Q: What does ML-r2SCAN+rVV10 with HSE06 band edges give for an Au(111) (Fm-3m) contact to Ba2TiO4(010) (P21/c) (remark: this method failed a lab check)?
A: The electron barrier is 4.0 eV.